Properties predicted by machine learning for possibly hypothetical materials (not calculations)

[ML-r²SCAN] a-SiO2/(Eu,Lu)Ox/a-HfO2 (Eu:Lu = 75:25 in the interlayer) (remark: a learned potential made the glass; this method failed a lab check; the HfO2 is largely crystalline): Vth change = -0.379 V
[ML-r²SCAN] a-SiO2/(Cs,Ga)Ox/a-HfO2 (Cs:Ga = 75:25 in the interlayer) (remark: a learned potential made the glass; this method failed a lab check; the HfO2 is largely crystalline): Vth change = -1.750 V
[ML-r²SCAN] a-SiO2/(Be,Y)Ox/a-HfO2 (Be:Y = 50:50 in the interlayer) (remark: a learned potential made the glass; this method failed a lab check; the HfO2 is largely crystalline): Vth change = -0.192 V
[ML-r²SCAN] a-SiO2/(Eu,Sm)Ox/a-HfO2 (Eu:Sm = 75:25 in the interlayer) (remark: a learned potential made the glass; this method failed a lab check; the HfO2 is largely crystalline): Vth change = -0.427 V
[ML-r²SCAN] a-SiO2/(Ho,Ge)Ox/a-HfO2 (Ho:Ge = 75:25 in the interlayer) (remark: a learned potential made the glass; this method failed a lab check; the HfO2 is largely crystalline): Vth change = -0.285 V
[ML-r²SCAN] amorphous SiO2/HfO2 with an oxide layer of 75% Dy and 25% Ce (remark: a learned potential made the glass; this method failed a lab check; the HfO2 is largely crystalline): Vth change = -0.437 V
[ML-r²SCAN] a-SiO2/(Na,Ag)Ox/a-HfO2 (Na:Ag = 75:25 in the interlayer) (remark: a learned potential made the glass; this method failed a lab check; the HfO2 is largely crystalline): Vth change = -1.539 V
[ML-r²SCAN] amorphous SiO2/HfO2 with an oxide layer of 50% Ho and 50% Zr (remark: a learned potential made the glass; this method failed a lab check; the HfO2 is largely crystalline): Vth change = -0.209 V
[ML-r²SCAN] a-SiO2/(Yb,Eu)Ox/a-HfO2 (Yb:Eu = 75:25 in the interlayer) (remark: a learned potential made the glass; this method failed a lab check; the HfO2 is largely crystalline): Vth change = -0.302 V
[ML-r²SCAN] a-SiO2/(Lu,Ta)Ox/a-HfO2 (Lu:Ta = 75:25 in the interlayer) (remark: a learned potential made the glass; this method failed a lab check; the HfO2 is largely crystalline): Vth change = -0.140 V
[ML-r²SCAN] a-SiO2/(Dy,Y)Ox/a-HfO2 (Dy:Y = 75:25 in the interlayer) (remark: a learned potential made the glass; this method failed a lab check; the HfO2 is largely crystalline): Vth change = -0.388 V
[ML-r²SCAN] a-SiO2/(Ac,Tm)Ox/a-HfO2 (Ac:Tm = 50:50 in the interlayer) (remark: a learned potential made the glass; this method failed a lab check; the HfO2 is largely crystalline): Vth change = -0.433 V
[ML-r²SCAN] amorphous SiO2–HfO2 dielectric stack whose Nd–Sc–O interlayer contains 3.6×10¹⁴ cations per square centimetre (50% Nd and 50% Sc) (remark: a learned potential made the glass; this method failed a lab check; the HfO2 is largely crystalline): Vth change = -0.381 V
[ML-r²SCAN] a-SiO2/(Sc,Sr)Ox/a-HfO2 (Sc:Sr = 75:25 in the interlayer) (remark: a learned potential made the glass; this method failed a lab check; the HfO2 is largely crystalline): Vth change = -0.453 V
[ML-r²SCAN] a-SiO2/(Dy,Bi)Ox/a-HfO2 (Dy:Bi = 50:50 in the interlayer) (remark: a learned potential made the glass; this method failed a lab check; the HfO2 is largely crystalline): Vth change = -0.573 V
[ML-r²SCAN] a-SiO2/InO_x/a-HfO2 (10.9×10¹⁴ In atoms/cm² in the interlayer) (remark: a learned potential made the glass; this method failed a lab check; the HfO2 is largely crystalline): Vth change = -0.168 V
[ML-r²SCAN] amorphous SiO2–HfO2 dielectric stack whose La–Sr–O interlayer contains 10.9×10¹⁴ cations per square centimetre (50% La and 50% Sr) (remark: a learned potential made the glass; this method failed a lab check; the HfO2 is largely crystalline): Vth change = -0.957 V
[ML-r²SCAN] amorphous SiO2/HfO2 with an oxide layer of 75% Sn and 25% W (remark: a learned potential made the glass; this method failed a lab check; the HfO2 is largely crystalline): Vth change = -0.129 V
[ML-r²SCAN] amorphous SiO2–HfO2 dielectric stack whose W–Lu–O interlayer contains 10.9×10¹⁴ cations per square centimetre (50% W and 50% Lu) (remark: a learned potential made the glass; this method failed a lab check; the HfO2 is largely crystalline): Vth change = -0.083 V
[ML-r²SCAN] a-SiO2/(Al,Bi)Ox/a-HfO2 (Al:Bi = 50:50 in the interlayer) (remark: a learned potential made the glass; this method failed a lab check; the HfO2 is largely crystalline): Vth change = -0.355 V
[ML-r²SCAN] a-SiO2/(P,Tl)Ox/a-HfO2 (P:Tl = 75:25 in the interlayer) (remark: a learned potential made the glass; this method failed a lab check; the HfO2 is largely crystalline): Vth change = -0.810 V
[ML-r²SCAN] a-SiO2/(Nb,Pr)Ox/a-HfO2 (Nb:Pr = 75:25 in the interlayer) (remark: a learned potential made the glass; this method failed a lab check; the HfO2 is largely crystalline): Vth change = -0.256 V
[ML-r²SCAN] amorphous SiO2/HfO2 interface modified by a layer of ytterbium oxide (remark: a learned potential made the glass; this method failed a lab check; the HfO2 is largely crystalline): Vth change = -0.253 V
[ML-r²SCAN] amorphous SiO2/HfO2 with an oxide layer of 75% Ag and 25% Lu (remark: a learned potential made the glass; this method failed a lab check; the HfO2 is largely crystalline): Vth change = -0.870 V
[ML-r²SCAN] amorphous SiO2/HfO2 with an oxide layer of 50% Ti and 50% Po (remark: a learned potential made the glass; this method failed a lab check; the HfO2 is largely crystalline): Vth change = -0.729 V
[ML-r²SCAN] a-SiO2/(In,Ti)Ox/a-HfO2 (In:Ti = 50:50 in the interlayer) (remark: a learned potential made the glass; this method failed a lab check; the HfO2 is largely crystalline): Vth change = -0.092 V
[ML-r²SCAN] a-SiO2/(Zr,Li)Ox/a-HfO2 (Zr:Li = 75:25 in the interlayer) (remark: a learned potential made the glass; this method failed a lab check; the HfO2 is largely crystalline): Vth change = -0.362 V
[ML-r²SCAN] a-SiO2/(Zr,Ba)Ox/a-HfO2 (Zr:Ba = 75:25 in the interlayer) (remark: a learned potential made the glass; this method failed a lab check; the HfO2 is largely crystalline): Vth change = -0.530 V
[ML-r²SCAN] a-SiO2/(Sc,Zr)Ox/a-HfO2 (Sc:Zr = 75:25 in the interlayer) (remark: a learned potential made the glass; this method failed a lab check; the HfO2 is largely crystalline): Vth change = -0.099 V
[ML-r²SCAN] a-SiO2/(Na,Dy)Ox/a-HfO2 (Na:Dy = 75:25 in the interlayer) (remark: a learned potential made the glass; this method failed a lab check; the HfO2 is largely crystalline): Vth change = -1.351 V
[ML-r²SCAN] amorphous SiO2/HfO2 with an oxide layer of 50% Pr and 50% Y (remark: a learned potential made the glass; this method failed a lab check; the HfO2 is largely crystalline): Vth change = -0.525 V